Predictions of a model fitted to DFT for possibly hypothetical materials (not calculations).

[ML-r2SCAN with HSE06 band edges] YSF (yttrium sulfide fluoride) [No. 166], Yᵢ, growth conditions most conducive to defect formation (remark: further charges may be stable): formation energy with the Fermi level at midgap = 2.18 eV
[ML-r2SCAN with HSE06 band edges] Ba₈Al₁₀O₅(BO₃)₁₂ [No. 2], F_O, growth conditions most conducive to defect formation (remark: further charges may be stable): formation energy with the Fermi level at midgap = 0.47 eV
[ML-r2SCAN with HSE06 band edges] Lu₂SO₆ [No. 19], Va_O, growth conditions most conducive to defect formation (remark: further charges may be stable): formation energy with the Fermi level at midgap = 1.77 eV
[ML-r2SCAN with HSE06 band edges] Sr₂GeO₄ (strontium orthogermanate) [No. 70], N_O, growth conditions most conducive to defect formation (remark: further charges may be stable): formation energy with the Fermi level at midgap = 2.70 eV